Surrogate-model predictions

Compound; Method; Remark; Work of separation [J/m²]
YGe(111)/AuBr(001) interface; ML-estimated r2SCAN+rVV10; this method failed a lab check: work of separation; 0.6
Pd₂Ge(112̄1)/K₃As(0001) interface; ML-estimated r2SCAN+rVV10; this method failed a lab check: work of separation; 0.99
LaLuO₃(001)/BaSnO₃(110) interface; ML-estimated r2SCAN+rVV10; -; 2.95
I4/m Ba2CaWO6(001) on I41/amd Mg2NF(001); ML-estimated r2SCAN+rVV10; -; 2.21
P63/mmc Ru(10-10) on Fm-3m LaSe(100); ML-estimated r2SCAN+rVV10; -; 3.07
TiB(001)/Ti(101̄0) interface; ML-estimated r2SCAN+rVV10; -; 5.72
ZrSi₂(001)/α-W(100) interface; ML-estimated r2SCAN+rVV10; -; 4.87
Pm-3m ThRh3(100) on Fm-3m Pt(100); ML-estimated r2SCAN+rVV10; -; 4.59